ML estimates for known or invented materials (not calculations).

Task: estimate the ML-r2SCAN with HSE06's shift result for amorphous As20Te46S34 (remark: a learned potential made the glass; this method failed a lab check).
Answer: estimated Tauc band gap 0.80 eV

Task: estimate the ML-r2SCAN with HSE06's shift result for 68.1Ga2O3–31.9SiO2 glass (mol%) (remark: a learned potential made the glass; this method failed a lab check).
Answer: estimated Tauc band gap 3.76 eV

Task: estimate the ML-r2SCAN with HSE06's shift result for 72ZrO2–16HfO2–12TiO2 glass (mol%) (remark: a learned potential made the glass; this method failed a lab check).
Answer: estimated Tauc band gap 4.51 eV

Q: What does ML-r2SCAN with HSE06's shift give for 51WO3–49SiO2 glass (mol%) (remark: a learned potential made the glass; this method failed a lab check)?
A: The estimated Tauc band gap is 4.29 eV.

Q: What does ML-r2SCAN with HSE06's shift give for amorphous B43Ba39Mo18 oxynitride with 14% N (remark: a learned potential made the glass; this method failed a lab check)?
A: The estimated Tauc band gap is 3.99 eV.

Task: estimate the ML-r2SCAN with HSE06's shift result for 51.2ZrO2–25Nb2O5–23.8SiO2 glass (mol%) (remark: a learned potential made the glass; this method failed a lab check).
Answer: estimated Tauc band gap 4.44 eV

Q: What does ML-r2SCAN with HSE06's shift give for amorphous Te83Bi12Ni5 oxide (remark: a learned potential made the glass; this method failed a lab check)?
A: The estimated Tauc band gap is 3.56 eV.

Q: What does ML-r2SCAN with HSE06's shift give for 83ZrO2–11.1Na2O–5.8Ta2O5 glass (mol%) (remark: a learned potential made the glass; this method failed a lab check)?
A: The estimated Tauc band gap is 5.08 eV.

Task: estimate the ML-r2SCAN with HSE06's shift result for 72SiO2–24ZrO2–4SnO2 glass (mol%) (remark: a learned potential made the glass; this method failed a lab check).
Answer: estimated Tauc band gap 5.80 eV

Task: estimate the ML-r2SCAN with HSE06's shift result for In23Si18Se59 glass (remark: a learned potential made the glass; this method failed a lab check).
Answer: estimated Tauc band gap 1.61 eV

Q: What does ML-r2SCAN with HSE06's shift give for Si0.71La0.29O1.372N0.322 glass (remark: a learned potential made the glass; this method failed a lab check)?
A: The estimated Tauc band gap is 5.27 eV.

Q: What does ML-r2SCAN with HSE06's shift give for Hf0.72Zr0.28O1.505N0.33 glass (remark: a learned potential made the glass; this method failed a lab check)?
A: The estimated Tauc band gap is 3.85 eV.

Task: estimate the ML-r2SCAN with HSE06's shift result for amorphous Ga17Ge51S32 (remark: a learned potential made the glass; this method failed a lab check).
Answer: estimated Tauc band gap 0.77 eV

Q: What does ML-r2SCAN with HSE06's shift give for 70.8SiO2–25ZrO2–4.2La2O3 glass (mol%) (remark: a learned potential made the glass; this method failed a lab check)?
A: The estimated Tauc band gap is 5.94 eV.

Task: estimate the ML-r2SCAN with HSE06's shift result for amorphous As7Se68S25 (remark: a learned potential made the glass; this method failed a lab check).
Answer: estimated Tauc band gap 1.64 eV

Q: What does ML-r2SCAN with HSE06's shift give for Si29Ge13As10Ti48 glass (remark: a learned potential made the glass; this method failed a lab check)?
A: The estimated Tauc band gap is 2.70 eV.

Q: What does ML-r2SCAN with HSE06's shift give for 87ZrO2–7TiO2–6HfO2 glass (mol%) (remark: a learned potential made the glass; this method failed a lab check)?
A: The estimated Tauc band gap is 4.66 eV.

Q: What does ML-r2SCAN with HSE06's shift give for amorphous Sb73Nb12Te15 (remark: a learned potential made the glass; this method failed a lab check)?
A: The estimated Tauc band gap is 0.49 eV.

Task: estimate the ML-r2SCAN with HSE06's shift result for amorphous Co34Hf34Bi32 oxide (remark: a learned potential made the glass; this method failed a lab check).
Answer: estimated Tauc band gap 3.70 eV

Task: estimate the ML-r2SCAN with HSE06's shift result for amorphous Si72Al28 oxynitride with 40% N (remark: a learned potential made the glass; this method failed a lab check).
Answer: estimated Tauc band gap 5.38 eV

Task: estimate the ML-r2SCAN with HSE06's shift result for Al0.79Te0.21O0.786N0.546 glass (remark: a learned potential made the glass; this method failed a lab check).
Answer: estimated Tauc band gap 3.51 eV

Task: estimate the ML-r2SCAN with HSE06's shift result for Ga13Te50S37 glass (remark: a learned potential made the glass; this method failed a lab check).
Answer: estimated Tauc band gap 0.65 eV

Task: estimate the ML-r2SCAN with HSE06's shift result for 53BaO–47TiO2 glass (mol%) (remark: a learned potential made the glass; this method failed a lab check).
Answer: estimated Tauc band gap 4.79 eV

Q: What does ML-r2SCAN with HSE06's shift give for 35.1Al2O3–55.4SiO2–9.5TiO2 glass (mol%) (remark: a learned potential made the glass; this method failed a lab check)?
A: The estimated Tauc band gap is 4.47 eV.

Task: estimate the ML-r2SCAN with HSE06's shift result for amorphous Sb50S22Se28 (remark: a learned potential made the glass; this method failed a lab check).
Answer: estimated Tauc band gap 0.97 eV

Task: estimate the ML-r2SCAN with HSE06's shift result for amorphous Cr67B33 oxynitride with 31% N (remark: a learned potential made the glass; this method failed a lab check).
Answer: estimated Tauc band gap 3.35 eV

Task: estimate the ML-r2SCAN with HSE06's shift result for 87TeO2–13BaO glass (mol%) (remark: a learned potential made the glass; this method failed a lab check).
Answer: estimated Tauc band gap 3.60 eV

Q: What does ML-r2SCAN with HSE06's shift give for amorphous Ge9Se84Te7 (remark: a learned potential made the glass; this method failed a lab check)?
A: The estimated Tauc band gap is 1.38 eV.

Task: estimate the ML-r2SCAN with HSE06's shift result for 70HfO2–18MgO–12ZrO2 glass (mol%) (remark: a learned potential made the glass; this method failed a lab check).
Answer: estimated Tauc band gap 5.45 eV

Q: What does ML-r2SCAN with HSE06's shift give for 59.8Bi2O3–29.1TiO2–11.1Ta2O5 glass (mol%) (remark: a learned potential made the glass; this method failed a lab check)?
A: The estimated Tauc band gap is 3.49 eV.

Task: estimate the ML-r2SCAN with HSE06's shift result for 45ZrO2–44TiO2–11HfO2 glass (mol%) (remark: a learned potential made the glass; this method failed a lab check).
Answer: estimated Tauc band gap 4.26 eV

Q: What does ML-r2SCAN with HSE06's shift give for amorphous Si62La19Ca19 oxynitride with 55% N (remark: a learned potential made the glass; this method failed a lab check)?
A: The estimated Tauc band gap is 4.35 eV.